{"formula": "Fm-3m HoAs(100) on P-4m2 CdZnTe2(100) [zincblende (110)]", "xc": "ML-r²SCAN+rVV10 with HSE06 band edges", "remark": "this method failed a lab check; 4f levels left out", "Schottky barrier Φn [eV]": 0.9}
{"formula": "Bi1 Ga15 Se32 Te8", "sg": "#82", "xc": "ML-HSE06", "heat of formation [eV per atom]": -0.5}
{"formula": "Hf3Ag on amorphous ZrO2 with 2 O/nm² between them", "xc": "ML-r²SCAN", "remark": "a learned potential made the glass; this method failed a lab check", "eWF [eV]": 3.6}
{"formula": "KY2Th6Al14Te2", "sg": "P-6m2", "xc": "ML-r²SCAN", "predicted band gap Eg [eV]": 0.0}
{"formula": "B2 Ca1 O6", "sg": "#71", "case": "(1 1 0) surface, from the bulk band edges", "xc": "ML-HSE06", "ionization energy [eV]": 7.6}
{"formula": "Ba3TiO5 (barium titanium oxide)", "sg": "#140", "xc": "ML-r²SCAN0", "ion-clamped dielectric constant": 3.5}
{"formula": "PdTe2 on AlN(000-1)", "xc": "ML-r²SCAN with HSE06 band edges", "remark": "this method failed a lab check", "Schottky barrier Φn [eV]": 3.4}
{"formula": "HfNb2Bi", "sg": "Cmcm", "xc": "ML-r²SCAN", "Drude plasma energy ħΩ_p [eV]": 3.3}
{"formula": "SrSn2Bi intermetallic", "sg": "#25", "xc": "ML-r²SCAN+rVV10", "bulk modulus [GPa]": 41}
{"formula": "SrHCl(001)/rhombohedral Al2O3(0001)", "xc": "ML-r²SCAN+rVV10", "remark": "this method failed a lab check", "separation work [J m⁻²]": 0.6}
{"formula": "Ir(111)/BaMg2N2(0001) [P-3m1] interface", "xc": "ML-r²SCAN+rVV10 with HSE06 band edges", "remark": "this method failed a lab check", "Schottky barrier Φn [eV]": 1.6}
{"formula": "Sr8Ga16S31", "sg": "P1", "case": "S on Sr's site", "xc": "ML-r²SCAN+rVV10 with HSE06 band edges", "remark": "further charges may be stable", "transition level ε(0/−1) measured from the VBM [eV]": 1.4}